# ML estimates (not simulated directly)

At the ML-r2SCAN+rVV10 shifted to the HSE06 gap level, Ge10H26Cl2N6NiO8 in P-1 shows an α_direct at λ = 589 nm of 0.0 per μm.